A fitted model's guesses for known or invented materials.

## Ni5Al4Sn2 intermetallic (space group P-3m1, #164)
ML-DFT (r2SCAN) results
Poisson's ratio ν: 0.28